Estimated by a model fitted to DFT

Crystal; Symmetry; System; Method; Remark; Result
zinc-blende SiGe; -; vacancy–nitrogen complex (VSi–NGe), long-range-ordered alloy; ML-hybrid DFT (HSE06); -; E_bind (energy cost of separating the pair) for N_Ge⁻ + v_Si⁻ -> (N_Ge-v_Si)²⁻ 1.64 eV
sapphire (Al₂O₃); -; sulfur–barium complex (SO–BaAl); surrogate hybrid DFT (HSE06); -; E_bind (energy cost of separating the pair) for Ba_Al⁻ + S_O²⁺ -> (Ba_Al-S_O)⁺ 2.67 eV
beta-Ga₂O₃; C2/m, No. 12; indium–carbon complex (InGa–CGa); ML-hybrid DFT (HSE06); -; E_bind (energy cost of separating the pair) for C_Ga⁺ + In_Ga⁰ -> (C_Ga-In_Ga)⁺ 0.21 eV
bixbyite In2O3; Ia-3; Fe on In's site next to Y on In's site; estimated hybrid DFT (HSE06); -; E_bind (energy cost of separating the pair) for neutral defects 0.07 eV
ZrO2; P21/c; Zn migration by the interstitial mechanism, monoclinic, charge +2; estimated hybrid DFT (HSE06); -; migration barrier 2.14 eV
GaAs; -; v_As-mediated I_As diffusion, triply positive; ML-predicted DFT (r2SCAN); -; migration barrier 2.61 eV
3C-SiC; F4̄3m, No. 216; carbon–gallium complex (Cᵢ–Ga_Si); ML-hybrid DFT (HSE06); -; E_bind (energy cost of separating the pair) for Ga_Si⁻ + Cᵢ⁺ -> (Ga_Si-Cᵢ)⁰ 0.9 eV
monoclinic HfO₂; -; potassium–tantalum complex (Kᵢ–Ta_Hf); ML-predicted hybrid DFT (HSE06); shallow levels aren't counted; (+/0) CTL above the VBM 4.81 eV